Estimated by a model fitted to DFT

[ML-r²SCAN+rVV10] KZnF3(110) with a CoGe2(110) overlayer (remark: this method failed a lab check: work of separation): interfacial work of separation = 0.6 J m⁻²
[ML-r²SCAN+rVV10] Pb(111)/BaF2(110) (fluorite type) stack (remark: this method failed a lab check: a work of adhesion's change between two substrates): interfacial work of separation = 0.3 J m⁻²
[ML-r²SCAN+rVV10] Ta3S2(010) with a Nb2GaC(10-10) overlayer: interfacial work of separation = 1.2 J m⁻²
[ML-r²SCAN+rVV10] SrUO4(01-12) with a BaO2(001) overlayer: interfacial work of separation = 0.6 J m⁻²
[ML-r²SCAN+rVV10] Ag2ZnSiO4(010) with a Gd3GaO6(110) overlayer: interfacial work of separation = 1.8 J m⁻²
[ML-r²SCAN+rVV10] In(101) with a MgPd(111) overlayer: interfacial work of separation = 2.5 J m⁻²
[ML-r²SCAN+rVV10] LaScO3(100) with an Y2BiO2(001) overlayer (remark: this method failed a lab check: work of separation): interfacial work of separation = 1.4 J m⁻²
[ML-r²SCAN+rVV10] cubic CdSe(111)A with a LuMg(111) overlayer (remark: this method failed a lab check: work of separation): interfacial work of separation = 2.3 J m⁻²